Estimates from a network trained on simulations for materials that may not exist (not first-principles results):

We ran ML-r2SCAN on TlFeHfSc (F4̄3m) and found that its wavelength at the reflectance minimum is 572 nm.

We ran ML-r2SCAN on Pt₂ZrMg (P4/mmm) and found that its wavelength at the reflectance minimum is 421 nm.

When GaFe₂Hf₉ (P4/mmm) is calculated with ML-r2SCAN, the wavelength at the reflectance minimum is 461 nm.

We ran ML-r2SCAN on WGa3 (Immm) and found that its wavelength at the reflectance minimum is 554 nm.

When MgLaGe (I4/mmm) is calculated with ML-r2SCAN, the wavelength at the reflectance minimum is 587 nm.

We ran ML-r2SCAN on V₄Pt₃HfY₂ (P4̄m2) and found that its wavelength at the reflectance minimum is 482 nm.

When Mn4Zn16CrCo (F-43m) is calculated with ML-r2SCAN, the wavelength at the reflectance minimum is 500 nm.

When Ca6Ni5In (Cmmm) is calculated with ML-r2SCAN, the wavelength at the reflectance minimum is 472 nm.

We ran ML-r2SCAN on niobium monoxide (P6̄2m) and found that its wavelength at the reflectance minimum is 530 nm.

When Al₂PtTi₃Ba₂ (P3m1) is calculated with ML-r2SCAN, the wavelength at the reflectance minimum is 477 nm.

When Sr2Zn3In5 (P-4m2) is calculated with ML-r2SCAN, the wavelength at the reflectance minimum is 492 nm.

When Dy₆CBi₂N (Fm3̄m) is calculated with ML-r²SCAN+rVV10, the wavelength at the reflectance minimum is 548 nm.

We ran ML-r2SCAN on Pt₂ZrBa₂ (P4/mbm) and found that its wavelength at the reflectance minimum is 448 nm.

When IrNi₂Re₃ (Pmma) is calculated with ML-r2SCAN, the wavelength at the reflectance minimum is 505 nm.

When Au₃Ag₂Mg₂ (C2/m) is calculated with ML-r2SCAN, the wavelength at the reflectance minimum is 482 nm.

When Rh₃ScY₂ (Cmmm) is calculated with ML-r2SCAN, the wavelength at the reflectance minimum is 435 nm.

When Pd₂Zn₅Cr (P4₂/mnm) is calculated with ML-r2SCAN, the wavelength at the reflectance minimum is 471 nm.

When Bi₃RhSr (Pmn2₁) is calculated with ML-r²SCAN+rVV10, the wavelength at the reflectance minimum is 501 nm.

When Sr2Al3GaIn4 (P-4m2) is calculated with ML-r2SCAN, the wavelength at the reflectance minimum is 635 nm.

We ran ML-r²SCAN+rVV10 on AgMnTe4 (P2/c) and found that its wavelength at the reflectance minimum is 540 nm.

We ran ML-r2SCAN on Au₃Cu₂Al₁₅Mg₃Ca₂ (P4mm) and found that its wavelength at the reflectance minimum is 627 nm.

We ran ML-r2SCAN on In4GeAl4 (P2/m) and found that its wavelength at the reflectance minimum is 591 nm.

When Co₂Sc₆MgSb₂As (Amm2) is calculated with ML-r2SCAN, the wavelength at the reflectance minimum is 527 nm.

When Li2CuGe3Rh3 (P63/mmc) is calculated with ML-r2SCAN, the wavelength at the reflectance minimum is 538 nm.